ML estimates for materials that may not exist.

SnO2(100)/Nb2O5(100) interface by ML-r²SCAN+rVV10 with HSE06 band edges → VBM of SnO2 relative to Nb2O5 -0.31 eV